Estimated by a model fitted to DFT

| crystal | symmetry | system | method | remark | result |
|---|---|---|---|---|---|
| quartz-type GeO2 | - | calcium–hydrogen complex (Ca_Ge–H_i) | ML-HSE06 | shallow levels aren't counted | acceptor ionization energy (-1/0) 2.01 eV |
| rhombohedral LaAlO3 | R-3c | Lu on Al's site next to S on O's site | ML-HSE06 | - | pairing energy (neutral defects, positive if bound) 0.12 eV |